Machine-learning estimates, not calculations

Within estimated r2SCAN+rVV10, CaH2(100) covered by Ag(111) (remark: this method failed a lab check: work of separation) is found to have a work of separation per unit area of 1.02 J m⁻².
Pd7Se2(10-1) covered by TiSb2(101) was studied in estimated r2SCAN+rVV10, where its work of separation per unit area equals 2.5 J m⁻².
Mo3Ga(110) covered by SrHg(111) was studied in estimated r2SCAN+rVV10, where its work of separation per unit area equals 2.49 J m⁻².
Within estimated r2SCAN+rVV10, BiOI(001) covered by CaS(100) is found to have a work of separation per unit area of 0.35 J m⁻².
IrF3(0001) covered by tetragonal MoO2(101) was studied in estimated r2SCAN+rVV10 (remark: this method failed a lab check: work of separation), where its work of separation per unit area equals 1.83 J m⁻².
Within estimated r2SCAN+rVV10, ThS2(001) covered by Re(0001) (remark: this method failed a lab check: work of separation) is found to have a work of separation per unit area of 2.39 J m⁻².
Within estimated r2SCAN+rVV10, Pm-3m SrTl(100) on Pnma SrCaSi(001) (remark: this method failed a lab check: work of separation) is found to have a work of separation per unit area of 1.25 J m⁻².
Within estimated r2SCAN+rVV10, NbPd3(112) covered by LaMg2(111) is found to have a work of separation per unit area of 2.87 J m⁻².
Lu(0001) covered by Ba3SnO(110) was studied in estimated r2SCAN+rVV10, where its work of separation per unit area equals 1.06 J m⁻².
Within estimated r2SCAN+rVV10, I4/mcm Zr2Si(001) on Pm-3m LuPd(110) is found to have a work of separation per unit area of 2.76 J m⁻².
Within estimated r2SCAN+rVV10, Im-3m Ta(110) on P4/mmm TiAl(001) is found to have a work of separation per unit area of 5.12 J m⁻².
TiB2(10-12) covered by Hf(10-10) was studied in estimated r2SCAN+rVV10, where its work of separation per unit area equals 4.64 J m⁻².
PtSb(10-10) covered by TaSi2(10-10) was studied in estimated r2SCAN+rVV10, where its work of separation per unit area equals 2.22 J m⁻².
P-3m1 BaMg2As2(10-11) on P63mc InN(10-10) was studied in estimated r2SCAN+rVV10, where its work of separation per unit area equals 1.17 J m⁻².
Within estimated r2SCAN+rVV10, ZnTe(110) covered by CaBr2(110) is found to have a work of separation per unit area of 0.28 J m⁻².
Within estimated r2SCAN+rVV10, SiS2(110) covered by NbIr(110) (remark: this method failed a lab check: work of separation) is found to have a work of separation per unit area of 1.23 J m⁻².
TeO2(110) covered by KNdTe2(0001) was studied in estimated r2SCAN+rVV10, where its work of separation per unit area equals 0.99 J m⁻².
Na2Se(111) covered by Ni3Si(111) was studied in estimated r2SCAN+rVV10 (remark: this method failed a lab check: work of separation), where its work of separation per unit area equals 0.7 J m⁻².
Within estimated r2SCAN+rVV10, P4132 Mo3Al2C(100) on Im-3m Cr(100) is found to have a work of separation per unit area of 4.93 J m⁻².
Within estimated r2SCAN+rVV10, P-6m2 TaN(10-11) on P-4m2 Ga2AsP(100) [zincblende (110)] (remark: this method failed a lab check: work of separation) is found to have a work of separation per unit area of 2.76 J m⁻².
Within estimated r2SCAN+rVV10, Sc2C(0001) covered by HfB2(11-20) is found to have a work of separation per unit area of 3.45 J m⁻².
Within estimated r2SCAN+rVV10, LiCl(100) covered by In(110) (remark: this method failed a lab check: work of separation) is found to have a work of separation per unit area of 0.27 J m⁻².
Ta5Ge3(110) covered by PtTe2(0001) was studied in estimated r2SCAN+rVV10, where its work of separation per unit area equals 1.91 J m⁻².
Sr2Nb5O9(001) covered by Au(100) was studied in estimated r2SCAN+rVV10, where its work of separation per unit area equals 1.72 J m⁻².